Machine-learning estimates, not calculations

[ML-estimated r2SCAN+rVV10] tetragonal PaAs₂(001)/cubic TbTe(100) interface: work of separation = 0.92 J/m²
[ML-estimated r2SCAN+rVV10] orthorhombic Pd₂B(101)/cubic GaP(110) interface (remark: this method failed a lab check: work of separation): work of separation = 1.48 J/m²
[ML-estimated r2SCAN+rVV10] hexagonal Ti₂AlN(0001)/orthorhombic BiTi₈O₇(010) interface: work of separation = 3.34 J/m²
[ML-estimated r2SCAN+rVV10] hexagonal Tm(0001)/cubic ScSb(100) interface: work of separation = 2.09 J/m²